ML MoS2 channel with a B0.6Mg0.4O1.3 dielectric / ML-r2SCAN with hybrid band edges (remark: a learned potential made the glass; this method failed a lab check) / conduction band discontinuity (barrier for electrons): 3.36 eV